At the ML-r2SCAN+U level, FeInF₆ (space group Pc, #7) shows a vibrational free energy at 200 K of 37.2 meV/atom.

According to ML-DFT-r2SCAN, LaSc3(AsO3)4 (space group P21/c) has a vibrational free energy at 200 K of 53.0 meV/atom.

At the ML-r2SCAN+U level, Mn₃Co₂Sb₂W₃O₁₅ (space group Ia3̄d, #230) shows a vibrational free energy at 200 K of 46.8 meV/atom.

At the ML-DFT-r2SCAN level, BaGe₃Se₄ (space group Pm, #6) shows a vibrational free energy at 200 K of -11.4 meV/atom.

At the ML-DFT-r2SCAN level, CrRh₇ (space group Fm3̄m, #225) shows a vibrational free energy at 200 K of 13.1 meV/atom.

According to ML-r2SCAN+rVV10, Hg₂CdTe₂O (space group Cmc2₁, #36) has a vibrational free energy at 200 K of -20.9 meV/atom.

At the ML-r2SCAN+rVV10 level, AlPTeSe₃ (space group C2/m, #12) shows a vibrational free energy at 200 K of 6.5 meV/atom.

At the ML-r2SCAN+U level, SrVRuO6 (space group P1) shows a vibrational free energy at 200 K of 57.4 meV/atom.

According to ML-r2SCAN+U, VMn(SO4)2 (space group R-3) has a vibrational free energy at 200 K of 82.6 meV/atom.

At the ML-DFT-r2SCAN level, Na₄NpS₅ (space group I4/m, #87) shows a vibrational free energy at 200 K of 10.4 meV/atom.

According to ML-DFT-r2SCAN, Nd₂CaTiO₆ (space group P2₁/c, #14) has a vibrational free energy at 200 K of 47.5 meV/atom.

According to ML-r2SCAN+rVV10, LiBa₄Bi₃O (space group I4/mcm, #140) has a vibrational free energy at 200 K of -18.3 meV/atom.